Estimates, from a fitted model

compound | ML-estimated formation enthalpy [eV/atom]
WIr7, -0.18
Zr2Na6O7, -2.62
SiNi2S4, -0.63
ZnNa2C2O6, -1.84
AgH2ClO, -0.82
Cs3AgMo2O8, -1.96
calcium sulfite, -2.40
Cs3PO4, -2.45
ReClO4, -1.10
CAl4C3, -0.17
RbH2, -0.25
BaPb6, -0.30
Cs2SO3, -1.94
Cs3PS3, -1.21
BaO3, -1.63
Zn2BN2Cl, -0.88
SnCu2FeO4, -1.28
Fe2.3Ir0.7O4, -1.41
hexagonal PdIn3 (No. 194), -0.38
CrNdBaCO6, -2.79
Te3In, -0.24
Cs5CdFeBr9, -1.69
YCsCO3F2, -2.95
SmSbO4, -2.66